Estimates for ideal, clean interfaces

ZrRu (100)/barium metasilicate (001) interface; estimated r2SCAN+rVV10 (remark: this method failed a lab check: work of separation); work of separation: 1.18 J m⁻²
Fm-3m PtSn2(110) on Cmcm ScGe(010); estimated r2SCAN+rVV10; work of separation: 1.6 J m⁻²
ZrW2 (110)/SrPd2 (100) interface; estimated r2SCAN+rVV10; work of separation: 3.7 J m⁻²
Pm-3m FeRh(110) on Fm-3m ScB12(110); estimated r2SCAN+rVV10; work of separation: 4.54 J m⁻²
lanthanum tristannide (100)/holmium nitride (100) interface; estimated r2SCAN+rVV10 (remark: this method failed a lab check: work of separation); work of separation: 1.48 J m⁻²
molybdenum monocarbide (10-10)/tetragonal barium titanate (110) interface; estimated r2SCAN+rVV10 (remark: this method failed a lab check: work of separation); work of separation: 1.77 J m⁻²
Pm-3m LiTl(110) on Im-3m Cr(110); estimated r2SCAN+rVV10; work of separation: 2.36 J m⁻²
terbium arsenide (100)/magnesium silicon arsenide (101) interface; estimated r2SCAN+rVV10 (remark: this method failed a lab check: work of separation); work of separation: 0.93 J m⁻²